## SrCO3(100) in Pnma, from the bulk band edges
ML-r2SCAN results
ionization potential: 6.35 eV

## L21 Zn2AuAg
ML-r2SCAN results
plasma energy: 9.35 eV

## InP0.25As0.75/AlSb0.0625As0.9375, coherently strained to (001)-oriented GaSb
ML-HSE06 with spin–orbit coupling results
remark: this method failed a lab check
valence band offset Ev(first layer) − Ev(second layer): 0.04 eV

## Co2Sb7C3 in C2/m, (100) surface
ML-RPBE results
E_ads of OOH (RPBE): 3.87 eV

## Cd4TeSe3 in R3m
ML-r2SCAN and r2SCAN+rVV10 results
high-frequency dielectric constant ε∞: 6.94

## GaAs(100) with a TiB2 overlayer
ML-r2SCAN results
interfacial energy: 2.24 J m⁻²

## amorphous 60.2Al2O3-16.8B2O3-23HfO2 (mol%)
ML-r2SCAN+rVV10 results
remark: a learned potential made the glass
tensile modulus: 140 GPa

## La2Si3O9 in P63/m
ML-DD-RSH-CAM results
estimated bandgap energy: 8.63 eV